# Neural-network predictions

| crystal | space group | case | functional | remark | result |
|---|---|---|---|---|---|
| palladium | Fm-3m | W as a dilute alloying solute | ML-DFT-r2SCAN | - | heat of solution from its element -0.84 eV |
| amorphous C31N21Si21H27 at 2.897 g/cm³ | - | - | ML-r2SCAN+rVV10 | a learned potential made the glass | Young's modulus 290 GPa |
| Si channel with a Ba2Nd2O5 dielectric | - | - | ML-r2SCAN with hybrid band edges | a learned potential made the glass; this method failed a lab check; 4f levels left out | electron barrier 1.13 eV |
| (001)-oriented MnFePo2 surface | Pccm | - | ML-r2SCAN+rVV10 | - | ionization potential 4.57 eV |
| CaZnSe2 | Cm | - | ML-r2SCAN+rVV10 | - | shear modulus 11.3 GPa |
| Sr2Cu3BPtC3 | C2/c | - | ML-DFT-r2SCAN | - | estimated band gap 0.00 eV |
| (001)-oriented MgMo3S4 surface | P-1 | from the bulk band edges | ML-DFT-HSE06 | - | ionization potential 5.43 eV |
| LaHf12 | I4/mmm | - | ML-DFT-r2SCAN | - | plasma frequency 2.66 eV |